Surrogate-model predictions

I4/mmm MoSi2(110) on I41md TaAs(101)
functional: estimated r²SCAN+rVV10
interfacial work of separation: 2.89 J m-2

monoclinic TaTe2 (20-1)/hexagonal Sr (0001) junction
functional: estimated r²SCAN+rVV10
interfacial work of separation: 1.56 J m-2

K (110)/Al-terminated aluminium diboride-structured AlB2 (0001) interface
functional: estimated r²SCAN+rVV10
remark: this method has passed no lab check, and failed one on pairs that react
interfacial work of separation: 0.81 J m-2

R-3m As(0001) on P213 ZrOS(110)
functional: estimated r²SCAN+rVV10
remark: this method failed a lab check: work of separation
interfacial work of separation: 0.36 J m-2

tetragonal WSi2 (101)/hexagonal Be (0001) junction
functional: estimated r²SCAN+rVV10
interfacial work of separation: 2.7 J m-2

monoclinic TaSb2 (10-1)/tetragonal Nb5Te4 (110) junction
functional: estimated r²SCAN+rVV10
interfacial work of separation: 0.73 J m-2

hexagonal ScB2 (0001)/CrB-type TaB (111) junction
functional: estimated r²SCAN+rVV10
interfacial work of separation: 5.66 J m-2

Zr(0001) on MoB2(01−12) (rhombohedral MoB2 structure)
functional: estimated r²SCAN+rVV10
remark: this method has passed no lab check, and failed one on pairs that react
interfacial work of separation: 4.75 J m-2

hexagonal Dy (0001)/cubic Mg2Ge (110) junction
functional: estimated r²SCAN+rVV10
remark: this method failed a lab check: work of separation
interfacial work of separation: 1.83 J m-2

Pm-3m Ti3InN(100) on C2/m Ga2O3(100)
functional: estimated r²SCAN+rVV10
remark: this method failed a lab check: work of separation
interfacial work of separation: 2.6 J m-2

P63/mmc CrSb(10-10) on Pbca PdSe2(001)
functional: estimated r²SCAN+rVV10
remark: this method failed a lab check: work of separation
interfacial work of separation: 0.74 J m-2

hexagonal WC (10-11)/orthorhombic Pd2B (101) junction
functional: estimated r²SCAN+rVV10
interfacial work of separation: 3.7 J m-2